{"formula": "SrSb2", "sg": "P21/c, no. 14", "xc": "ML-r2SCAN", "low-frequency dielectric constant": 20}
{"formula": "PTeBr", "sg": "R3m", "xc": "ML-HSE06+D3", "low-frequency dielectric constant": 40}
{"formula": "BaPbTi2O6", "sg": "R3m, no. 160", "xc": "ML-r2SCANh", "low-frequency dielectric constant": 105}
{"formula": "C4H10I3NZr", "sg": "P-1, no. 2", "xc": "ML-r2SCAN+rVV10 and HSE06", "low-frequency dielectric constant": 5.2}
{"formula": "K2MnO(P2O7)", "sg": "P4bm, no. 100", "xc": "ML-r2SCAN+U and HSE06", "low-frequency dielectric constant": 7}
{"formula": "AcMg3Bi3", "sg": "R-3, no. 148", "xc": "ML-r2SCAN", "low-frequency dielectric constant": 20}
{"formula": "Ca2BiScO6", "sg": "P21/c", "xc": "ML-r2SCAN", "low-frequency dielectric constant": 22}
{"formula": "Pb2HgF6", "sg": "Immm, no. 71", "xc": "ML-r2SCAN", "low-frequency dielectric constant": 27}
{"formula": "Cr2S4O11", "sg": "C2/c, no. 15", "xc": "ML-r2SCAN", "low-frequency dielectric constant": 6.5}
{"formula": "CsRb2Li2Ag4Sb3", "sg": "P21/m", "xc": "ML-r2SCAN and r2SCAN+rVV10", "low-frequency dielectric constant": 13}
{"formula": "TlIn2Ag3S3O15", "sg": "C2/c, no. 15", "xc": "ML-PBEsol+U", "low-frequency dielectric constant": 12}
{"formula": "K5(BF4)F4", "sg": "I-4, no. 82", "xc": "ML-r2SCAN", "low-frequency dielectric constant": 6.0}